Estimates for ideal, clean interfaces

* Pb (111) on top of bcc W (111): ML-r2SCAN+rVV10 work of separation 2.71 J/m²